Surrogate-model predictions

Within estimated r2SCAN+rVV10, A-type sesquioxide-structured La2O3(0001) covered by Cu(001) (remark: this method failed a lab check: a work of adhesion's change between two substrates) is found to have an interfacial cleavage energy of 0.98 J/m^2. K(110) on HfN(001) (rock salt structure) was studied in estimated r2SCAN+rVV10 (remark: this method has passed no lab check, and failed one on pairs that react), where its interfacial cleavage energy equals 0.57 J/m^2. Within estimated r2SCAN+rVV10, TiNiSn(110) on MnF2(100) is found to have a work of separation (WoS) of 1.45 J/m^2. I-42m NiSi3P4(100) on I-4 ZnGa2S4(100) was studied in estimated r2SCAN+rVV10, where its work of separation (WoS) equals 1.01 J/m^2. MgF2(110) on YNiSb(100) was studied in estimated r2SCAN+rVV10, where its work of separation (WoS) equals 0.75 J/m^2. P4/nmm LaCuOS(001) on R-3 La4Ti3O12(10-14) was studied in estimated r2SCAN+rVV10, where its work of separation (WoS) equals 1.26 J/m^2. Within estimated r2SCAN+rVV10, RuAl(111) on TiB2(10-12) is found to have a work of separation (WoS) of 5.12 J/m^2. Ni3Sn4(001) on BaZrO3(100) was studied in estimated r2SCAN+rVV10 (remark: this method failed a lab check: work of separation), where its work of separation (WoS) equals 0.94 J/m^2. Within estimated r2SCAN+rVV10, PdHg(110) on CoSn2(101) is found to have a work of separation (WoS) of 1.79 J/m^2. NaN3(11-20) on c-BN(110) was studied in estimated r2SCAN+rVV10, where its work of separation (WoS) equals 0.6 J/m^2. Within estimated r2SCAN+rVV10, Fm-3m Pt(110) on Pmmn RuB2(110) is found to have a work of separation (WoS) of 4.5 J/m^2. Ta3N5(110) on ZnO(11-20) was studied in estimated r2SCAN+rVV10, where its work of separation (WoS) equals 1.6 J/m^2.